Machine-learning estimates, not calculations

formula & space group & case & method & migration barrier [eV] \\
\hline
polar orthorhombic HfO2 & Pca21 & oxygen-vacancy-assisted migration of oxygen-site carbon, charge state +2 & ML-estimated HSE06 & 1.43 \\
4H-SiC & P63mc & manganese interstitial migration, charge state +2 & surrogate r2SCAN & 2.89 \\